Learned estimates of DFT results for known or invented materials (not first-principles results)

Crystal	Symmetry	Case	Theory	Remark	Result
CuPdSb₄	P2₁/c	-	ML-r²SCAN	-	DOS at E_F 0.467 per eV per atom
BiCu₂F₁₂In	P6̄2m	temperature: 300 K	ML-r²SCAN	-	anharmonic linewidth/frequency (heat-capacity-weighted, %) 4.90
OZr₄	Cmce	-	ML-r²SCAN	-	ħω_p,min 2.42 eV
interface between Zr(0001) and matlockite-type LaOCl(001)	-	-	ML-r²SCAN+rVV10	this method failed a lab check	wetting angle 123 °
CuFeSe₈Y₄	F4̄3m	-	ML-r²SCAN	-	mean sound speed 2.45 km/s
CaFeP₂V	I4̄m2	-	ML-r²SCAN	-	current spin polarisation P -45 %
Ga₂O₃Sn₂	I422	-	ML-r²SCAN+rVV10	-	dip position in the reflection spectrum 508 nm
FO₅SeSrV	Pbca	Pt-on-O substitution (Pt_O)	ML-HSE	further charges may be stable	(−/0) level's depth below the conduction band minimum 1.29 eV
BSF	P63/mmc	at 300 K	ML-r²SCAN	-	four-phonon percentage of the total scattering rate of heat-carrying phonons 30.5
LaTmPtSb2	P4/nmm	-	ML-r²SCAN	-	square root of the mean-square Fermi velocity 4.83 ×10⁵ m/s
AsAu₂	Cmcm	-	ML-r²SCAN	-	C44 16.0 GPa
CoGaGeTi	I4̄m2	-	ML-r²SCAN	-	volumetric mass density 7.41 g/cm³
NdP₂Rh₂	P4/nmm	-	ML-r²SCAN	-	C13 129 GPa
Be₂HgS₄Zn	I4̄2m	-	ML-r²SCAN shifted to the HSE06 gap	-	refractive index at a wavelength of 589 nm 2.51
Co₃Ga₂NiRh₈Si₂	P6/m	-	ML-r²SCAN	-	ε_2^inter(1.25 eV) 36.7
BaSr2Si2O7	C2/c	-	ML-r²SCAN	-	Poisson's ratio (μ) 0.280
BaCo(TeO4)2	R-3	-	ML-r²SCAN+U	-	universal elastic anisotropy (A_U) 1.00
C₃Nb₂Sb₃Zr₄	C2/c	-	ML-r²SCAN	-	cohesive energy 6.35 eV per atom
Pr₂Se₉U₂	I4₁22	-	ML-r²SCAN+rVV10	4f moments left out	total magnetic moment per atom 0.020 μB/atom
CrIrLaO₆	P3̄1c	temperature: 300 K	ML-r²SCAN+U	-	heat capacity at constant volume (C_v) 2.42 MJ/(m³ K)
AgPtY	I4mm	-	ML-r²SCAN	-	dip position in the reflection spectrum 469 nm
KAl4ZnGe4BiTe13	Cmcm	-	ML-r²SCAN and r²SCAN+rVV10	-	highest polar LO phonon frequency 364 cm^-1
BiCaLaNiO₆	Pc	-	ML-r²SCAN+U	-	phonon contribution to the Helmholtz free energy (T = 1000 K) -258 meV atom⁻¹
Au₃Ge₂Sr	C2/m	-	ML-r²SCAN	-	CIE 1976 lightness 79.3